Estimates from a network trained on simulations for materials that may not exist (not first-principles results).

[ML-r2SCAN+rVV10] C16H12K2O6 (P21/c): hole mass = 12.1 m_e
[ML-DFT (r2SCAN)] NbPd6Cu(111) slab (P4/mmm): surface energy = 1.89 J/m2
[an ML model of a learned potential] non-crystalline Al2O3-SiO2-PbO (molar ratio 41.8:28.4:29.8): density = 3.52 g/cm³
[ML-DFT-PBEsol] ZrMg(110) slab (Pm-3m): work function = 4.06 eV
[ML-DFT (r2SCAN)] AgGaGeS4 (I-4) (remark: without LO-TO splitting): highest zone-center phonon = 396 cm-1
[ML-DFT (r2SCAN)] TaCo3B2 (Imma), boron–cobalt anti-site defect pair, charge: 0: energy to exchange two nearby atoms = 3.31 eV
[ML-hybrid DFT (HSE06)] Sc2InN3 (Cmc21), Pt on In's site (remark: further charges may be stable): transition level above valence band (0/-1) = 1.73 eV
[ML-DFT-PBEsol] Y2Cu5Bi (Pmm2): resistivity at 300 K = 31.5 μΩ cm
[ML-DFT (r2SCAN)] SrSc2GaZrN5 (P3m1): bulk modulus = 178 GPa
[ML-DFT (r2SCAN)] YTaAg2Si2 (P-3m1): plasma frequency = 3.06 eV
[ML-DFT (LDA)] MnNiRuSn (F-43m): estimated band gap = 0.00 eV
[ML-DFT (r2SCAN)] Pd3Ga2S2 (R-3m): plasma frequency = 3.08 eV
[ML-r2SCAN+rVV10 with HSE06 band edges] Ba2CaWO6(001)/GaAs(110) stack: valence offset (film less substrate) = -2.57 eV
[ML-r2SCAN+rVV10 with HSE06 band edges] La2Zr2O7(110)/cubic SrZrO3(100) stack, coincidence cell 2: valence offset (film less substrate) = -0.49 eV
[an ML model of a learned potential] amorphous Sb40As23Se37: density = 5.31 g/cm³
[ML-DFT (r2SCAN)] a-SiO2/a-HfO2 heterostructure with a ternary oxide interlayer of 75 cation% Cs and 25 cation% Sc (remark: a learned potential made the glass; this method failed a lab check; the HfO2 is largely crystalline): threshold shift = -1.746 V